formula; symmetry; theory; remark; estimated band-gap energy [eV]
Na2LuAl3Co4O14; No. 14; ML-HSE06; -; 2.80
Sn2(PO4)F; No. 71; ML-HSE06+D3; -; 3.31
Eu6Cu3Te9Pd3S; P1; ML-HSE06; -; 0.00
Fr2Rb3Ag3O2; No. 193; ML-HSE06; -; 0.93
In2Sn(BO3)2F2; I41/amd; ML-HSE06; -; 3.95
Pb7CdTi8O24; No. 221; ML-HSE06; -; 2.76
Ra2CaSeO6; No. 136; ML-HSE06; -; 3.74
YInPo2; No. 38; ML-HSE06; -; 0.00
Rb2AgNbSe4; No. 121; ML-HSE06; -; 2.35
LaHfSbO6; P21/m; ML-HSE06; -; 4.91
Ba3Sb2P; P-62m; ML-HSE06; -; 0.67
HgW4S8; No. 14; ML-HSE06; -; 1.37
Ca3Al4Ge3Au9; No. 216; ML-HSE06; -; 0.00
PrSeCl; No. 156; ML-HSE06; 4f levels left out; 3.21
ZnH4P2O8; No. 122; ML-evGW0; -; 9.56
La2HfGe2O8F2; No. 2; ML-PBE0; -; 6.88